Surrogate-model predictions

We ran ML-predicted r2SCAN+rVV10 on Pt(110) (Fm-3m)/CaS(100) (Fm-3m) (remark: this method failed a lab check: work of separation) and found that its work of separation is 2.16 J/m².
When Th3N4(0001) (R-3m)/HfSe2(0001) (P-3m1) is calculated with ML-predicted r2SCAN+rVV10, the work of separation is 0.59 J/m².
When Pm-3n V3Sb(111) on P-3m1 MgAl2C2(0001) is calculated with ML-predicted r2SCAN+rVV10 (remark: this method failed a lab check: work of separation), the work of separation is 2.93 J/m².
We ran ML-predicted r2SCAN+rVV10 on SrZrN2(10-14) (R-3m)/CaWO4(112) (I4_1/a) and found that its work of separation is 1.01 J/m².
When WC(10-10) (P-6m2)/BaHCl(001) (P4/nmm) is calculated with ML-predicted r2SCAN+rVV10 (remark: this method failed a lab check: work of separation), the work of separation is 0.58 J/m².
When YPd3(111) (Pm-3m)/WC(10-10) (P-6m2) is calculated with ML-predicted r2SCAN+rVV10, the work of separation is 3.44 J/m².
We ran ML-predicted r2SCAN+rVV10 on NbAs(001) (I4_1md)/Ti2Se(100) (Pnnm) and found that its work of separation is 3.81 J/m².
When WSi2(110) (I4/mmm)/CdAs2(100) (I4_122) is calculated with ML-predicted r2SCAN+rVV10 (remark: this method failed a lab check: work of separation), the work of separation is 1.68 J/m².
When Au(001) on TiSi(001) (FeB structure) is calculated with ML-predicted r2SCAN+rVV10 (remark: this method has passed no lab check, and failed one on pairs that react), the work of separation is 2.73 J/m².
When PaIr3(110) (Pm-3m)/Al(111) (Fm-3m) is calculated with ML-predicted r2SCAN+rVV10, the work of separation is 4.74 J/m².
When CoPt(100) (P4/mmm)/PdS(110) (P4_2/m) is calculated with ML-predicted r2SCAN+rVV10 (remark: this method failed a lab check: work of separation), the work of separation is 2.17 J/m².
When Sr(111) deposited on AlN(10−10) (wurtzite structure) is calculated with ML-predicted r2SCAN+rVV10 (remark: this method failed its lab check), the work of separation is 1.56 J/m².
We ran ML-predicted r2SCAN+rVV10 on BaHCl(101) (P4/nmm)/RuSe2(100) (Pa-3) and found that its work of separation is 1.01 J/m².
When F-43m BeTe(100) on Fm-3m SrO(100) is calculated with ML-predicted r2SCAN+rVV10, the work of separation is 1.17 J/m².
When TaN(100) (Fm-3m)/Dy(0001) (P6_3/mmc) is calculated with ML-predicted r2SCAN+rVV10, the work of separation is 2.84 J/m².
When NiSb2(010) (Pnnm)/Co2Si(001) (Pnma) is calculated with ML-predicted r2SCAN+rVV10, the work of separation is 2.26 J/m².
When Os(0001) (P6_3/mmc)/CuAl2(110) (I4/mcm) is calculated with ML-predicted r2SCAN+rVV10, the work of separation is 4.9 J/m².
When V3Sn(100) (Pm-3n)/Pt2Te3(0001) (R-3m) is calculated with ML-predicted r2SCAN+rVV10, the work of separation is 1.88 J/m².
We ran ML-predicted r2SCAN+rVV10 on Tm(10-10) (P6_3/mmc)/MnTe(10-10) (P6_3/mmc) (remark: this method failed a lab check: work of separation) and found that its work of separation is 1.87 J/m².
We ran ML-predicted r2SCAN+rVV10 on Th(100) (Fm-3m)/TlAgTe(001) (Pnma) (remark: this method failed a lab check: work of separation) and found that its work of separation is 1.71 J/m².
When P63/mmc Ti2GaC(0001) on R-3c Al2O3(0001) is calculated with ML-predicted r2SCAN+rVV10 (remark: this method failed a lab check: work of separation), the work of separation is 2.01 J/m².
We ran ML-predicted r2SCAN+rVV10 on PtGeSe(010) (Pca2_1)/Sr3As4(110) (Fdd2) and found that its work of separation is 0.99 J/m².
We ran ML-predicted r2SCAN+rVV10 on NdSb(100) (Fm-3m)/SnO2(100) (P4_2/mnm) (remark: this method failed a lab check: work of separation) and found that its work of separation is 1.39 J/m².
When Pm-3m TaIr3(100) on Fm-3m Li2O(111) is calculated with ML-predicted r2SCAN+rVV10 (remark: this method failed a lab check: work of separation), the work of separation is 1.46 J/m².